| Crystal | Symmetry | Method | Result |
|---|---|---|---|
| In₂Ge₃Sb₂ | Imm2, orthorhombic | ML-r2SCAN+rVV10 | absorption of a small sphere in water (700 to 1350 nm) 3.01 μm²/μm³ |
| Ca2CdWS6 | Pmma | ML-r2SCAN+rVV10 | Young's modulus 48.7 GPa |